formula & space group & case & method & result \\
\hline
Ba$_{2}$BrAsO$_{6}$ & No. 146 & evaluated at temperature T = 300 K & ML-r2SCAN meta-GGA & frequency below which heat is carried (50%) 39 cm-1 \\
Sc$_{8}$Al$_{21}$Ga$_{3}$N$_{32}$ & No. 4 & - & ML-r²SCAN+rVV10 & elastic constant (C12) 123 GPa \\